Rough figures, taken from calculations and perturbed at random

Calculations on the Mg_Hf–Sc_Hf complex in HfO2 (Pca21) with approximate hybrid DFT (HSE06) (remark: the host may rearrange around Mg_Hf–Sc_Hf(+1); the host may rearrange around Mg_Hf(+1); the host may rearrange around Sc_Hf(+1)) yield a pair binding energy (positive = bound) for Fermi level at the host's own trapped hole's level of 0.83 eV. Calculations on the F_O–Y_Hf complex in ordered Hf0.5Zr0.5O2 (Pc) (an ordered alloy) with approximate hybrid DFT (HSE06) yield a (0/-2) defect level above the top of the valence band of 4.72 eV. Calculations on the As_N–Mn_Ga complex in wurtzite GaN (P63mc) with approximate hybrid DFT (HSE06) yield a pair binding energy (positive = bound) for (As_N–Mn_Ga)⁻¹ formed from As_N⁰ + Mn_Ga⁻¹ of 0.13 eV. Calculations on the C_O–H_i complex in β-Ga2O3 with approximate hybrid DFT (HSE06) yield a pair binding energy (positive = bound) for (C_O–H_i)⁺¹ formed from C_O⁰ + H_i⁺¹ of -0.21 eV. Calculations on the v_Al–H_i complex in sapphire (Al2O3) with approximate hybrid DFT (HSE06) (remark: the host may rearrange around v_Al–H_i(+2); the host may rearrange around v_Al–H_i(+1)) yield a (+2/+1) defect level above the top of the valence band of 0.83 eV. With approximate hybrid DFT (HSE06), we obtain for the H_i–H_i complex in zinc-blende SiC a pair binding energy (positive = bound) for (H_i–H_i)⁰ formed from H_i⁻¹ + H_i⁺¹ of 1.7 eV.